Surrogate-model predictions

monoclinic gallium sesquioxide, (Fe<sub>Ga</sub>–Sb<sub>Ga</sub>) defect complex | ML-estimated HSE06 | binding energy (positive if they attract) (Fe_Ga(0) + Sb_Ga(0) → Fe_Ga–Sb_Ga(0)) 0.11 eV
monoclinic zirconium(IV) oxide (P2<sub>1</sub>/c), (S<sub>O</sub>–C<sub>i</sub>) defect complex | ML-predicted HSE06 | binding energy (positive if they attract) (S_O(0) + C_i(+1) → S_O–C_i(+1)) 0.43 eV
cubic Sc2O3 (Ia-3), Ca on Sc's site next to Ga on Sc's site | surrogate HSE06 | binding energy (positive if they attract) (Ca_Sc(+1) + Ga_Sc(0) → Ca_Sc–Ga_Sc(+1)) 0.66 eV
zinc-blende ZnS (F-43m), (Nb<sub>Zn</sub>–Ti<sub>Zn</sub>) defect complex | ML-estimated HSE06 | binding energy (positive if they attract) (Nb_Zn(+1) + Ti_Zn(+2) → Nb_Zn–Ti_Zn(+3)) -0.73 eV
o-hafnium(IV) oxide (Pca2<sub>1</sub>), (Br<sub>O</sub>–N<sub>O</sub>) defect complex | surrogate HSE06 | binding energy (positive if they attract) (between neutral defects) 3.83 eV
sapphire (aluminum(III) oxide), (Re<sub>Al</sub>–Ta<sub>Al</sub>) defect complex | estimated HSE06 | binding energy (positive if they attract) (Fermi level at the valence band's top) -2.99 eV
InGaZnO<sub>4</sub> (indium gallium zinc oxide) (P2/m), (Mg<sub>Zn</sub>–K<sub>i</sub>) defect complex, chemically ordered alloy | ML-predicted HSE06 | binding energy (positive if they attract) (between neutral defects) 0.03 eV
bixbyite diindium trioxide, (Co<sub>i</sub>–H<sub>i</sub>) defect complex | ML-estimated HSE06 | binding energy (positive if they attract) (between neutral defects) -0.18 eV
wurtzite aluminium nitride, (Co<sub>i</sub>–Cr<sub>i</sub>) defect complex | ML-HSE06 | binding energy (positive if they attract) (between neutral defects) 0.99 eV
β-trisilicon tetranitride (P6<sub>3</sub>/m), (P<sub>N</sub>–P<sub>Si</sub>) defect complex | surrogate HSE06 | binding energy (positive if they attract) (P_N(+2) + P_Si(+1) → P_N–P_Si(+3)) -0.42 eV
C (carbon) (Fd-3m), (N<sub>C</sub>–N<sub>i</sub>) defect complex | ML-predicted HSE06 | binding energy (positive if they attract) (between neutral defects) 4.24 eV
HfZrO4 (Pc), In on Hf's site next to Ti on Hf's site, an ordered alloy | ML-predicted HSE06 | binding energy (positive if they attract) (In_Hf(0) + Ti_Hf(+1) → In_Hf–Ti_Hf(+1)) 0.31 eV
zinc-blende gallium monoarsenide (F-43m), (H<sub>i</sub>–N<sub>i</sub>) defect complex | estimated HSE06 | binding energy (positive if they attract) (H_i(+1) + N_i(-1) → H_i–N_i(0)) 1.93 eV
4H-carborundum, pair made of Si-site Al and interstitial vanadium | ML-estimated HSE06 | binding energy (positive if they attract) (Fermi level at the valence band's top) 1.69 eV
HfSiO4 (I41/amd), B on Si's site next to Mg on Si's site | surrogate HSE06 | binding energy (positive if they attract) (B_Si(-1) + Mg_Si(0) → B_Si–Mg_Si(-1)) 1.1 eV
sinoite (disilicon dinitride oxide), (Al<sub>Si</sub>–Na<sub>Si</sub>) defect complex | ML-estimated HSE06 | binding energy (positive if they attract) (Al_Si(-1) + Na_Si(-1) → Al_Si–Na_Si(-2)) -0.07 eV